crystal  space group  case  functional  remark  result
Rh  -  dilute Al solute  ML-r2SCAN meta-GGA  -  dissolution energy from the elemental solute -2.01 eV
Ge₂ON₂ (100) contacted by TiSi₂ (111) [Fddd]  -  -  ML-r2SCAN+rVV10 with HSE06 band edges  this method failed a lab check  n-SBH 1.63 eV
Li2ScUS4  P2/m  (100) surface  ML-r2SCAN meta-GGA  -  E_ads(S) from r2SCAN -0.79 eV
Ga₂AsSb (110) with a TaNi₃ overlayer  -  -  ML-r2SCAN meta-GGA  -  interfacial energy 0.86 J/m^2
SiBCaON glass (20.8 at.% Si, 13.4 at.% B, 6.5 at.% Ca, 41.5 at.% O and 17.8 at.% N)  -  -  ML-r2SCAN meta-GGA  a learned potential made the glass  static relative permittivity εr 6.43
CsBaGaSnTe4  P21/c  (10-1) surface, from the bulk band edges  ML-HSE06 hybrid DFT  -  ionization potential 4.36 eV
β-Al₀.₂₅In₀.₂₅Ga₁.₅O₃/β-(AlₓGa₁₋ₓ)₂O₃ (x = 0.375) heterojunction, strained to β-Al₁.₅In₀.₅O₃ (2̄01)  -  -  an ML model of a dielectric-dependent hybrid with spin–orbit coupling  this method failed a lab check  VBM of β-Al₀.₂₅In₀.₂₅Ga₁.₅O₃ relative to β-Al₀.₇₅Ga₁.₂₅O₃ 0.21 eV
CaS (100) contacted by Ir₂P (111)  -  -  ML-r2SCAN+rVV10 with HSE06 band edges  this method failed a lab check  n-SBH 1.27 eV